Estimated by a model fitted to DFT

Formula & Theory & Remark & Result \\
\hline
P63/mmc Hf2S(10-10) on P21212 As2SO6(001) & ML-r2SCAN+rVV10 & this method failed a lab check: work of separation & work of separation (WoS) 1.1 J/m^2 \\
film of P4$_2$/nmc HfO$_2$(101) on I4/m CsAgO(110) & ML-r2SCAN+rVV10 & - & work of separation (WoS) 0.5 J/m^2 \\
I-42d SiO2(001) on P212121 Ag2GeO3(001) & ML-r2SCAN+rVV10 & - & work of separation (WoS) 2.1 J/m^2 \\
Zr(0001)/MnP-type NiGe(210) & ML-r2SCAN+rVV10 & this method has passed no lab check, and failed one on pairs that react & interfacial cleavage energy 3.4 J/m^2 \\
film of P3$_1$21 AlAsO$_4$(10$\bar{1}$2) on Pca2$_1$ ZrO$_2$(110) & ML-r2SCAN+rVV10 & - & work of separation (WoS) 1.7 J/m^2 \\
F-43m CuI(110) on I-43m Li3NbO4(110) & ML-r2SCAN+rVV10 & - & work of separation (WoS) 0.4 J/m^2 \\
film of I4/mmm Pt$_2$Si(100) on Pm$\bar{3}$m YPd$_3$(111) & ML-r2SCAN+rVV10 & - & work of separation (WoS) 3.1 J/m^2 \\
film of Ibam Ti$_6$Ge$_5$(010) on Cmcm SrSn(111) & ML-r2SCAN+rVV10 & - & work of separation (WoS) 1.5 J/m^2 \\
Pm-3m RbCaF3(100) on P63mc GaN(10-10) & ML-r2SCAN+rVV10 & - & work of separation (WoS) 1.1 J/m^2 \\
film of Fm$\bar{3}$m Ag(111) on I4/mcm Nb$_5$Si$_3$(101) & ML-r2SCAN+rVV10 & - & work of separation (WoS) 2.5 J/m^2 \\
film of Fm$\bar{3}$m Pd(111) on P6$_3$/mmc Na$_3$P(10$\bar{1}$0) & ML-r2SCAN+rVV10 & this method failed a lab check: work of separation & work of separation (WoS) 1.6 J/m^2 \\
film of C2/m CuAl(001) on Cmc2$_1$ Sr$_2$Nb$_2$O$_7$(010) & ML-r2SCAN+rVV10 & this method failed a lab check: work of separation & work of separation (WoS) 1.4 J/m^2 \\
film of Fm$\bar{3}$m Cu(110) on P3$_1$21 AlPO$_4$(10$\bar{1}$0) & ML-r2SCAN+rVV10 & this method failed a lab check: work of separation & work of separation (WoS) 0.7 J/m^2 \\
Fm-3m Co2MnSi(110) on Fm-3m Co2FeGa(100) & ML-r2SCAN+rVV10 & - & work of separation (WoS) 4.4 J/m^2 \\
film of C2/m Ni$_3$Sn$_4$(100) on Fm$\bar{3}$m PtSn$_2$(111) & ML-r2SCAN+rVV10 & - & work of separation (WoS) 1.9 J/m^2 \\
R-3m Y2C(0001) on P4/mmm MnGa(001) & ML-r2SCAN+rVV10 & - & work of separation (WoS) 2.7 J/m^2 \\
film of Im$\bar{3}$m V(110) on I4/mcm Ni$_2$B(101) & ML-r2SCAN+rVV10 & - & work of separation (WoS) 5 J/m^2 \\
film of Imm2 Cu$_2$SnTe$_3$(010) on Fm$\bar{3}$m Ag(110) & ML-r2SCAN+rVV10 & - & work of separation (WoS) 1 J/m^2 \\
film of Pnma NiSi(111) on F$\bar{4}$3m YNiSb(110) & ML-r2SCAN+rVV10 & this method failed a lab check: work of separation & work of separation (WoS) 2.7 J/m^2 \\
film of P4/mbm YB$_4$(100) on R$\bar{3}$m Bi(0001) & ML-r2SCAN+rVV10 & - & work of separation (WoS) 1.1 J/m^2 \\
film of Im$\bar{3}$ CoSb$_3$(110) on I$\bar{4}$2d CuInTe$_2$(110) & ML-r2SCAN+rVV10 & - & work of separation (WoS) 1.2 J/m^2 \\
Pt(111) on Y2SiO5(001) (X2 oxyorthosilicate structure) & ML-r2SCAN+rVV10 & this method failed a lab check: a work of adhesion's change between two substrates & interfacial cleavage energy 1.2 J/m^2 \\
film of Cmcm V$_2$B$_3$(111) on Cmcm BaZnOS(010) & ML-r2SCAN+rVV10 & this method failed a lab check: work of separation & work of separation (WoS) 0.8 J/m^2 \\
film of Cmcm CrB(111) on F$\bar{4}$3m AlAs(110) & ML-r2SCAN+rVV10 & this method failed a lab check: work of separation & work of separation (WoS) 1.8 J/m^2 \\